# Approximate values from a learned model for materials that may not exist

* BaFe2NiSnAu2 (P3m1): ML-r2SCAN abs. cross section per particle volume (small sphere in water, 400–700 nm) 19 μm²/μm³
* MnGa2Te3S (P1): ML-r²SCAN+rVV10 E_coh with spin-orbit coupling 3.3 eV/atom
* Gd2ReAl (Pmma): ML-r2SCAN net spin moment 0.77 μB/atom
* KScP2Se7 (Pm): ML-r²SCAN+rVV10 cohesive energy per atom 3.6 eV/atom
* YMo19O59 (P1): ML-r²SCAN+U Debye-averaged speed of sound 2.8 km s⁻¹
* Ni3RuSi2 (Pmc2_1): ML-r2SCAN ε″ (interband, 1.25 eV) 32
* Au4GaPb (P4/mmm): ML-r2SCAN density of states at the Fermi level with spin-orbit coupling 0.32 per eV per atom
* Li6TbGd2P9 (Fdd2): ML-r2SCAN largest frequency gap in the phonon band structure 25 cm^-1
* C14H12IN3O6 (P-1): ML-r²SCAN + spin-orbit coupling spin-splitting energy ΔE (CB) 0 meV
* PdVSi3 (Cmcm): ML-r2SCAN ε″ (interband, 5 eV) 14
* Sr8Zn18Ga13Pd2 (R3m): ML-r2SCAN 11 component of the elastic stiffness tensor in Voigt notation 108 GPa
* Cs3LaCe2Te6 (P2_1/c): ML-r²SCAN+rVV10 shifted to the HSE06 gap estimated absorption onset relative to the band gap 0.39 eV